Machine-learning estimates, not calculations

| Formula | Space group | System | Functional | Remark | Result |
|---|---|---|---|---|---|
| monoclinic HfO2 | P21/c | complex of cadmium in place of one hafnium atom and silicon replacing a hafnium atom | estimated HSE06 | shallow levels aren't counted | (-1/-2) level measured from the valence band maximum 1.39 eV |
| α-Al2O3 | - | chlorine replacing an oxygen atom next to phosphorus substituting for aluminum | ML-HSE06 | shallow levels aren't counted | ε(-3/-5) − E_V 7.92 eV |
| cuprite Cu2O | - | Li substituting for Cu paired with a N atom at an interstitial site | ML-estimated HSE06 | shallow levels aren't counted | transition level for +1/0 relative to the VBM 0.54 eV |
| zinc-blende GaP | - | nearest-neighbor pair of Fe on the Ga site and C substituting for Ga | ML-HSE06 | shallow levels aren't counted | ε(+1/0) above the valence band maximum 0.43 eV |